Surrogate-model predictions for real and hypothetical materials

formula & functional & mass density (ρ) [g/cm3] \\
\hline
amorphous Ga$_{50}$Sb$_{13}$Se$_{37}$ & an ML model of a learned potential & 4.88 \\
amorphous Y$_2$O$_3$-SiO$_2$-Sc$_2$O$_3$-TiO$_2$ (27.5 mol% Y$_2$O$_3$, 13.4 mol% Sc$_2$O$_3$ and 12.7 mol% TiO$_2$, balance SiO$_2$) & an ML model of a learned potential & 3.94 \\